| formula | symmetry | theory | volume-normalised absorption cross-section of a small spherical particle in water over 400–700 nm [μm²/μm³] |
|---|---|---|---|
| Zr4B2AsS | P-6m2 | ML-DFT (r2SCAN) | 13.7 |